Properties predicted by machine learning for possibly hypothetical materials:

At the ML-r²SCAN level, MgAs2(112) surface (P4/nmm) shows a work function of 4.52 eV.

According to ML-r²SCAN, the (100) surface of PaRu3P (Pm-3m) has a surface energy of 1.73 J/m2.